Calculated results with some random noise added

m-hafnia, Sr–N complex (Sr_Hf–N_O) | approximate HSE06 hybrid DFT | binding energy (positive if they attract) (Fermi level at mid-gap) -0.59 eV